Predictions of a model fitted to DFT for materials that may not exist.

When Ga$_2$AsSb(001) with a La$_4$Rh$_3$ overlayer is calculated with ML-r²SCAN, the interfacial energy per unit area (γ$_{int}$) is -1.16 J/m².
We ran ML-r²SCAN on orthorhombic AlAg$_2$Sr$_2$ (space group Fdd2, no. 43) and found that its estimated bandgap is 0.00 eV.
When crystalline MoTiN$_2$/amorphous ZrO$_2$, interfacial oxygen 4.5 nm⁻² is calculated with ML-r²SCAN (remark: a learned potential made the glass), the unrelaxed W$_{sep}$ is 4.44 J/m².
When monoclinic Bi$_4$Y$_2$Sr$_3$P$_6$ (space group P2$_1$/m, no. 11) is calculated with ML-r²SCAN, the incompressibility is 46.2 GPa.
We ran ML-r2SCAN+D3 on glassy Ga$_{11}$As$_4$Te$_{74}$Se$_{11}$ (remark: a learned potential made the glass) and found that its estimated gap without tail states is 0.92 eV.
We ran ML-r2SCAN+rVV10 on trigonal TeMo$_4$W$_3$Se$_4$S$_{12}$ (space group P3m1, no. 156) (remark: without LO-TO splitting) and found that its top zone-centre optical mode is 460 cm-1.
When RbTlBiF6 (space group Cmmm) is calculated with ML-r²SCAN, the estimated bandgap is 2.15 eV.
When tetragonal Ca$_4$GeSe$_5$ (space group I4, no. 79) is calculated with ML-r2SCAN+rVV10, the estimated bandgap is 2.34 eV.
When orthorhombic ordered SnTe$_{0.2}$Se$_{0.8}$ (space group Pnma, no. 62) is calculated with ML-r²SCAN, the lattice contribution to the thermal conductivity at 300 K (directional average, single isotope per element, r2SCAN + BTE) is 1.01 W/(m K).
When H21C21N7O4 (space group P21) is calculated with ML-r2SCAN+rVV10 (remark: without LO-TO splitting), the top zone-centre optical mode is 3440 cm-1.
We ran ML-r²SCAN on a dilute Cu solute in Nb (space group Im-3m) and found that its enthalpy of solution from the pure element is 0.46 eV.
When the Pt(100)/FeAs$_2$(010) interface is calculated with ML-r2SCAN+rVV10 with HSE06 band edges (remark: this method failed a lab check), the electron barrier height is 0.41 eV.
When triclinic V$_2$In$_2$O$_7$ (space group P$\bar{1}$, no. 2) is calculated with ML-r2SCAN+U (remark: without LO-TO splitting), the top zone-centre optical mode is 812 cm-1.
We ran ML-r²SCAN on monoclinic InBa$_2$Ge$_3$ (space group Cm, no. 8) and found that its incompressibility is 42.1 GPa.
We ran ML-r2SCAN+rVV10 on monoclinic La$_6$Ge$_2$PSe$_3$ (space group C2/m, no. 12) and found that its plasma frequency is 2.67 eV.
When orthorhombic CuZrBaAs$_3$ (space group Cmcm, no. 63) is calculated with ML-r²SCAN, the plasma frequency is 2.10 eV.
We ran ML-r²SCAN on AlN(000$\bar{1}$) with an Yb$_3$Ge$_5$ overlayer and found that its interfacial energy per unit area (γ$_{int}$) is 1.93 J/m².
When BL AcTe$_2$Se is calculated with ML-r2SCAN+rVV10 (remark: this method failed a lab check), the work of separation is 0.361 J/m².
We ran ML-r²SCAN on monoclinic Y$_4$GeS$_4$ (space group C2/m, no. 12) and found that its orientation-averaged linear expansion coefficient α(300 K) is 10.8 ppm/K.
When amorphous 56Al2O3·44Nb2O5 is calculated with ML-r²SCAN (remark: a learned potential made the glass), the static dielectric constant ε$_0$ is 14.0.
We ran ML-r2SCAN+rVV10 with HSE06 band edges on CuPd(110) on Ca-ended CaZrO3(010) (orthorhombic perovskite structure) and found that its electron barrier height is 2.54 eV.
When orthorhombic Pt$_3$YBa (space group Cmcm, no. 63) is calculated with ML-r²SCAN, the E$_{form}$ is -1.03 eV/atom.
When monoclinic Ca$_3$GeSi$_2$O$_9$ (space group C2/c, no. 15) is calculated with ML-r2SCAN+rVV10, the incompressibility is 107 GPa.
When Bi(0001) on KMgF3(110) (cubic perovskite structure) is calculated with ML-r2SCAN+rVV10 (remark: this method failed a lab check), the work of separation is 0.23 J/m².
When the GaAs$_{0.4375}$P$_{0.5625}$/Al$_{0.25}$Ga$_{0.75}$P$_{0.6875}$Sb$_{0.3125}$ heterojunction grown on GaAs(110) is calculated with ML-HSE06 with spin–orbit coupling (remark: this method failed a lab check), the E$_c$(second layer) - E$_c$(first layer) is 0.07 eV.
When Ba and Si on each other's sites in BaSrSiO4 (space group P3) (charge: 0) is calculated with ML-r²SCAN, the defect formation energy E$_{form}$ of a closely spaced antisite pair is 6.59 eV.
When the (21$\bar{3}$1) hexagonal Nb$_6$Sr$_3$Si$_4$O$_{26}$ surface (space group P$\bar{6}$2m, no. 189) (from the bulk band edges) is calculated with ML-HSE06, the E$_{vac}$ − E$_{VBM}$ is 8.39 eV.
When triclinic ordered Cs$_{0.75}$Rb$_{0.25}$ZnF$_3$ (space group P$\bar{1}$, no. 2) is calculated with ML-r²SCAN, the static k value is 8.1.
We ran ML-r²SCAN on the (001) orthorhombic Zn$_3$PtBa surface (space group Cmcm, no. 63) and found that its electron work function is 3.13 eV.
We ran ML-r²SCAN on monoclinic ordered In$_{0.5}$Ga$_{0.5}$AuSe$_{1.5}$S$_{0.5}$ (space group Cc, no. 9) and found that its m$_h$ is 0.74 m_e.
We ran ML-r2SCAN on a learned potential's paths on strontium vacancy migration in monoclinic Sr$_3$YSi$_2$N$_4$F$_5$ (space group Cm, no. 8) (ion charge: 2, path: the easiest) and found that its migration barrier E$_m$ is 1.13 eV.
We ran ML-r2SCAN+rVV10 on rhombohedral CoSr$_4$Ge$_7$Te$_{12}$ (space group R3m, no. 160) and found that its electron effective mass is 2.61 m_e.